crystal; symmetry; theory; electron band mass [mₑ]
FePt3O6; Cmmm; ML-r2SCAN+U; 2.2
Pb7H8Cl2; P-1; ML-r2SCAN+rVV10; 0.4
KW3O9F; Cc; ML-r²SCAN; 1.5
C2H6Br2Se; P21/c; ML-r2SCAN+rVV10; 1.2
La4Sc4TeSe3O8; P4mm; ML-r²SCAN; 0.9
Cs4Ti6Ni3O15; P-1; ML-r2SCAN+U; 10
Ba2MnSn2RuO8; Cmmm; ML-r2SCAN+U; 1.0
MgSn(AsO4)2; C2/m; ML-HSE06 with spin-orbit coupling where it matters; 0.4
Ba3RaGa8Se12S4; P21; ML-r2SCAN+rVV10; 0.3
Cs2LiInF6; Fm-3m; ML-r²SCAN; 0.6
MoSiP3; P-3m1; ML-r2SCAN+rVV10; 0.5
Ag2MgP2O7; P42/mnm; ML-r²SCAN; 0.5